Machine-learning estimates, not calculations

At the surrogate HSE06 level, a Fe interstitial beside a La atom occupying a Hf site in monoclinic HfO2 shows a stabilization energy of the pair in La_Hf(-1) + Fe_i(+3) → La_Hf–Fe_i(+2) of 1.02 eV.